CaSr on amorphous HfO2 with 7 O/nm² between them
functional: ML-r2SCAN
remark: a learned potential made the glass; this method failed a lab check
metal gate effective work function: 3.32 eV

amorphous Mg39S61
functional: ML-r2SCAN+rVV10
remark: a learned potential made the glass
density ρ: 2.61 g/cc

Ba2SrBe4B8 (I4/m, No. 87)
functional: ML-r2SCAN
bulk resistivity at room temperature: 35.4 μΩ·cm

NdS (100) [Fm-3m] on RbAu (110) [Pm-3m]
functional: ML-r2SCAN+rVV10
remark: this method failed a lab check
interfacial work of separation: 0.77 J/m²

C44H26 (P-1, No. 2)
functional: ML-HSE06 with spin-orbit coupling
predicted band gap: 1.84 eV

ordered AgGaTe1.5Se0.5 (C2, No. 5), magnesium on the gallium site
functional: ML-r2SCAN+rVV10 with HSE06 band edges
remark: further charges may be stable
(1+/0) thermodynamic transition level above the valence band edge: 0.01 eV

TmOCl (P3, No. 143)
functional: ML-r2SCAN
shear modulus: 32.1 GPa

Ca2Nb3Al4Cu3 (P63/mmc, No. 194), (0001) surface
functional: an ML model of the study of adsorption in HSE06 (starting from r2SCAN's structures)
hybrid-DFT (HSE06) adsorption energy for *O: -2.12 eV